Estimated by a model fitted to DFT

zinc-blende GaSb [F-43m], Mo on Ga's site next to Mo on Ga's site by estimated hybrid DFT (HSE06) → complex binding energy (Mo_Ga⁰ + Mo_Ga⁺ ⇌ (Mo_Ga-Mo_Ga)⁺, > 0 is attractive) 0.15 eV
3C-SiC [F4̄3m], Si-vacancy-assisted migration of Si-site Ti, +2 charge state by estimated DFT (r2SCAN) → migration barrier 4.78 eV
Si3N4 [P63/m], Br migration by the interstitial mechanism, β-phase, charge +3 by ML-predicted DFT (r2SCAN) → migration barrier 0.52 eV
wurtzite ZnO [P6₃mc], Na-P pair (Na_Zn–P_Zn) by ML-estimated hybrid DFT (HSE06) → complex binding energy (Na_Zn⁻ + P_Zn³⁺ ⇌ (Na_Zn-P_Zn)²⁺, > 0 is attractive) 1.58 eV
wurtzite AlN, Mn-Ta pair (Mn_Al–Ta_Al) by estimated hybrid DFT (HSE06) (remark: shallow levels aren't counted) → charge-state transition level (2+/+) referenced to the VBM 1.19 eV
SiGe [F-43m], Sr migration by the interstitial mechanism, ordered zinc-blende, charge +2 by ML-predicted DFT (r2SCAN) → migration barrier 1.62 eV
alpha-Al₂O₃ [R3̄c], Ga-Te pair (Ga_Al–Te_O) by surrogate hybrid DFT (HSE06) (remark: shallow levels aren't counted) → charge-state transition level (0/2-) under the CBM 0.94 eV
InGaZnO4 [P2/m], In on O's site next to a vacancy of Zn, an ordered alloy by ML-hybrid DFT (HSE06) → complex binding energy (In_O³⁺ + Vac_Zn²⁻ ⇌ (In_O-Vac_Zn)⁺, > 0 is attractive) 4.71 eV
cubic In₂O₃, Ca-O pair (Ca_In–Oᵢ) by ML-hybrid DFT (HSE06) (remark: shallow levels aren't counted) → charge-state transition level (2+/+) referenced to the VBM 0.18 eV
sinoite (Si₂N₂O), C-for-N substitution paired with a vanadium interstitial by ML-predicted hybrid DFT (HSE06) → complex binding energy (neutral pair from neutral constituents, > 0 is attractive) 3.18 eV
monoclinic ZrO₂, Re-vacancy pair (Re_Zr–Vac_O) by estimated hybrid DFT (HSE06) (remark: shallow levels aren't counted) → charge-state transition level (2+/+) referenced to the VBM 3.4 eV
β-Ga2O3 [C2/m], Fe on Ga's site next to interstitial Mn by surrogate hybrid DFT (HSE06) → complex binding energy (Fe_Ga⁻ + Mnᵢ⁰ ⇌ (Fe_Ga-Mnᵢ)⁻, > 0 is attractive) 0.41 eV
garnet Y₃Al₅O₁₂ [Ia3̄d], Mo interstitial migration, +4 charge state by ML-predicted DFT (r2SCAN) → migration barrier 1.5 eV
hexagonal BN, Mg-Cr pair (Mg_B–Crᵢ) by surrogate hybrid DFT (HSE06) → complex binding energy (neutral pair from neutral constituents, > 0 is attractive) 4.42 eV
2H-WSe₂, O-Be pair (O_Se–Beᵢ) by ML-estimated hybrid DFT (HSE06) (remark: shallow levels aren't counted) → charge-state transition level (2+/+) referenced to the VBM 0.89 eV
MgO [Fm-3m], Cl on O's site next to F on O's site by ML-predicted hybrid DFT (HSE06) (remark: shallow levels aren't counted) → charge-state transition level (2+/0) referenced to the VBM 6.15 eV